{"compound": "(011)-oriented triclinic SrTiGeO5 surface", "space_group": "P-1, No. 2", "method": "ML-r²SCAN+U", "surface energy [J/m²]": 1.03}
{"compound": "Sc3N", "space_group": "P6322", "system": "(10-10) surface", "method": "ML-DFT-r2SCAN", "surface energy [J/m²]": 1.45}
{"compound": "Cu9Ge", "space_group": "C2", "system": "(21-2) surface", "method": "ML-DFT-r2SCAN", "surface energy [J/m²]": 1.40}
{"compound": "(010)-oriented orthorhombic MgTi8 surface", "space_group": "Cmcm, No. 63", "method": "ML-DFT-PBEsol", "surface energy [J/m²]": 1.76}